ML-r2SCAN+rVV10 with HSE06 band edges predicts that the TiN (100) (Fm-3m)/SrCO3 (001) (Pnma) interface (remark: this method failed a lab check) has an electron barrier of 1.17 eV.
ML-r2SCAN meta-GGA predicts that Cs2AgCl3O12 (Cm) has a hole mass of 25.3 m_e.
ML-r2SCAN with HSE06 band edges predicts that a vacancy on the Zr sublattice (V_Zr) in Zr15IrO32 (P1, no. 1) (remark: further charges may be stable) has a transition level above valence band (0/-1) of 0.95 eV.
ML-r2SCAN+rVV10 with HSE06 band edges gives a CuScS2 (11-20) (P3m1)/KMgF3 (110) (Pm-3m) heterostructure a valence offset (film less substrate) of 5.89 eV.
ML-r2SCAN+rVV10 gives amorphous Zr0.57Te0.23Sn0.2O2 (remark: a learned potential made the glass) a formation energy of -2.71 eV/atom.
ML-r2SCAN meta-GGA predicts that CsRb2Pb2F7 (C2/m, no. 12) has a bulk modulus of 30.1 GPa.
ML-HSE06 with spin–orbit coupling predicts that the AlAs1−xSbx (x = 0.4375)/InxAl1−xAs (x = 0.25) heterojunction, coherently strained to (110)-oriented GaSb (remark: this method failed a lab check) has an electron barrier from the first layer into the second of -0.39 eV.
ML-r2SCAN+rVV10 with HSE06 band edges gives the CoSi2 (111) (Fm-3m)/PbTiO3 (210) (P4mm) interface (remark: this method failed a lab check) an electron barrier of 0.52 eV.
ML-r2SCAN meta-GGA predicts that ordered Ba0.25Ca0.75F3 (P63/m, no. 176) (remark: without LO-TO splitting) has a top optical phonon of 484 cm-1.
ML-r2SCAN+rVV10 predicts that Mo (110)/Pb-terminated PbTiO3 (100) (tetragonal perovskite type) (remark: this method failed a lab check) has a work of separation of 1.28 J/m².
ML-DFT (PBEsol) predicts that CdPt3 (I4/mmm, no. 139) has a phonon-limited resistivity at 300 K of 23.4 μΩ cm.
ML-r2SCAN meta-GGA predicts that amorphous Fe73Ni13W14 (remark: a learned potential made the glass; the modulus is about 15% above a fully relaxed glass's) has a Young's modulus of 157 GPa.